Neural-network predictions:

Task: estimate the ML model of a dielectric-dependent hybrid + spin-orbit coupling result for the KTaO₃/SrTi₀.₇₅Zr₀.₂₅O₃ heterojunction grown on SrHf₀.₇₅Ti₀.₂₅O₃(001) (remark: this method failed a lab check).
Answer: conduction band step from KTaO₃ to SrZr₀.₂₅Ti₀.₇₅O₃ 0.04 eV

Task: estimate the ML-DD-RSH-CAM result for a substitutional sulfur impurity at the fluorine site in Ca2 F6 Zn1 (P-31m, #162) (remark: further charges may be stable).
Answer: charge-state transition level (0/1−) referenced to the VBM 7.26 eV

Task: estimate the ML-DFT (r2SCAN) result for amorphous La65Hf35 oxide (remark: a learned potential made the glass).
Answer: static relative permittivity 23.7

Q: What does an ML model of a dielectric-dependent hybrid + spin-orbit coupling give for the Ca₀.₅Sr₀.₅SnO₃/SrHf₀.₅Zr₀.₅O₃ heterojunction grown on NdScO₃(001) (remark: this method failed a lab check)?
A: The valence band step from SrZr₀.₅Hf₀.₅O₃ to Sr₀.₅Ca₀.₅SnO₃ is -0.20 eV.

Q: What does ML-DFT (r2SCAN) give for Cs1 Ga1 Se3 (P2₁/c, #14)?
A: The hole effective mass is 2.04 mₑ.

Q: What does ML-DFT (r2SCAN) give for As1 La3 S3 (110) (Pm-3m, #221)?
A: The VBM depth below vacuum is 3.99 eV.

Q: What does ML-r2SCAN+rVV10 give for the Ni (111)–Ti-terminated TiB₂ (0001) interface (remark: this method failed a lab check)?
A: The work of separation W_sep is 5.57 J m⁻².

Q: What does ML-HSE06 + spin-orbit coupling give for the Sn₀.₀₃₁₂₅Si₀.₉₆₈₇₅/Ge₀.₄₀₆₂₅Si₀.₅₉₃₇₅ heterojunction grown on Si₀.₂₅Ge₀.₇₅(001) (remark: this method failed a lab check)?
A: The conduction band step from Si₀.₉₆₈₇₅Sn₀.₀₃₁₂₅ to Si₀.₅₉₃₇₅Ge₀.₄₀₆₂₅ is 0.28 eV.

Task: estimate the ML-r2SCAN+rVV10 result for Zr-Si-O-N glass (cation ratio Zr:Si = 51:49, N/(N+O) = 0.48) (remark: a learned potential made the glass).
Answer: ρ 4.35 g/cm³

Task: estimate the ML-DFT (r2SCAN) result for β-Ga₂O₃ (100) contacted by YAu.
Answer: interfacial energy -4.23 J m⁻²

Task: estimate the ML-r2SCAN+U result for the (100) surface of K2AuO2 (I4/mmm).
Answer: VBM depth below vacuum 3.38 eV

Q: What does ML-r2SCAN+rVV10 give for Sc3GeTe2 (P-3m1)?
A: The bulk modulus B_0 is 72 GPa.

Q: What does ML-HSE06 + spin-orbit coupling give for the Ga₀.₅₆₂₅Al₀.₄₃₇₅As/Ge₀.₂₁₈₇₅Si₀.₇₈₁₂₅ heterojunction grown on Ge(110) (remark: this method failed a lab check)?
A: The conduction band step from Al₀.₄₃₇₅Ga₀.₅₆₂₅As to Si₀.₇₈₁₂₅Ge₀.₂₁₈₇₅ is -0.61 eV.

Q: What does ML-r2SCAN+rVV10 give for the Ir (001)–Ti₂N (111) interface (remark: this method failed a lab check)?
A: The work of separation W_sep is 4.99 J m⁻².

Q: What does ML-r2SCAN+rVV10 give for the WSe₂ monolayer/RuO₂ (110) interface?
A: The unrelaxed work of separation W_sep is 0.42 J m⁻².

Task: estimate the ML-DD-RSH-CAM result for N on H's site in GaH28C20N3 (P21/c) (remark: further charges may be stable).
Answer: charge-state transition level (0/1−) referenced to the VBM 5.27 eV